Surrogate-model predictions

Crystal  Symmetry  System  Functional  Remark  Result
wurtzite ZnO  -  Be interstitial and Si occupying one Zn site on neighbouring sites  estimated HSE06  shallow levels aren't counted  +4/+2 thermodynamic level below the CBM 0.51 eV
zinc-blende BAs  -  Pt_i^+2  ML-estimated HSE06  -  hopping barrier for long-range diffusion 1.85 eV
wurtzite BeO  -  silver in place of one beryllium atom paired with a hydrogen atom at an interstitial site  ML-HSE06  shallow levels aren't counted  energy of the +2/+1 transition above the valence band top 0.16 eV
zinc-blende InP  F-43m  C_i-H_i complex  estimated HSE06  -  binding energy (positive if they attract) (Fermi level at mid-gap) 1.4 eV
ceria (CeO2)  Fm-3m  substitutional C on the Ce site and the Be-on-Ce substitution side by side  surrogate HSE06  -  pair binding energy (Be_Ce(0) + C_Ce(+1) → Be_Ce–C_Ce(+1)) 1.37 eV
rutile GeO2  -  Na on Ge's site next to Sc on Ge's site  ML-HSE06  -  binding energy (positive if they attract) (Na_Ge(+1) + Sc_Ge(0) → Na_Ge–Sc_Ge(+1)) 1.27 eV
wurtzite GaN  -  Mn on Ga's site next to interstitial Cl  estimated HSE06  -  binding energy (Fermi level at the valence band's top) -0.05 eV
4H-SiC  -  nearest-neighbour pair of the Cr interstitial and substitutional P on the Si site  ML-estimated HSE06  shallow levels aren't counted  +2/+1 level, VBM-referenced 1.71 eV
wurtzite AlN  -  complex of an As_Al substitution and a Fe_Al substitution  ML-HSE06  -  binding energy (positive if they attract) (As_Al(-2) + Fe_Al(-1) → As_Al–Fe_Al(-3)) -0.25 eV
bulk 2H-MoS2  -  Be on Mo's site next to N on S's site  ML-HSE06  -  binding energy (positive if they attract) (Be_Mo(-1) + N_S(-1) → Be_Mo–N_S(-2)) -0.11 eV
zinc-blende ZnSe  -  P_i carrying total charge 0  estimated HSE06  -  long-range migration barrier 0.76 eV
C  Fd-3m  As hopping via vacancies, diamond-cubic, on C's site, paired with a vacancy of C, charge -2  ML-predicted r2SCAN  -  migration enthalpy 7.65 eV